These calculated values have been blurred a little, so none is exact.

Result for N_O-Sr_Hf in hafnium zirconate (HfZrO4) (#7, an ordered alloy), approximate PBE0 level, (0/+) level relative to the valence band maximum: 2.15 eV.
The table lists the approximate hybrid DFT (HSE06) (0/+) level relative to the valence band maximum for La_Hf-V_O in monoclinic hafnium(IV) oxide (#14) as 3.8 eV.
For B_Si-C_Si in β-trisilicon tetranitride (#176), the (0/+) level relative to the valence band maximum at the approximate hybrid DFT (HSE06) level of theory is about 0.20 eV.
We report the approximate hybrid DFT (HSE06) (0/+) level relative to the valence band maximum for C_O-Mg_Ga in monoclinic gallium sesquioxide (remark: the host may rearrange around C_O–Mg_Ga(+1)) as 2.9 eV.
With exchange and correlation described by approximate hybrid DFT (HSE06), the (2-/0) level relative to the valence band maximum for P on Te's site next to P on Te's site in ZnTe (F-43m) is -0.09 eV.
Here the (4+/6+) level relative to the valence band maximum for C on O's site next to Si on Zr's site in monoclinic ZrO2 (P21/c) (remark: the host may rearrange around C_O–Si_Zr(+6); C_O–Si_Zr(+6) may not be converged) is given by approximate hybrid DFT (HSE06) as about 1.91 eV.
If approximate DFT (r2SCAN) is used for Cl_C-F_i in 4H-carborundum (remark: at or just beyond a band edge in HSE06), the resulting (2-/-) level relative to the valence band maximum is about 3.89 eV.
For a system consisting of Sn on Zn's site next to interstitial H in wurtzite ZnO (P63mc) (remark: Sn_Zn–H_i(+3) is lower with its parts further apart), the approximate DFT (r2SCAN) (+/3+) level relative to the valence band maximum is 0.28 eV.
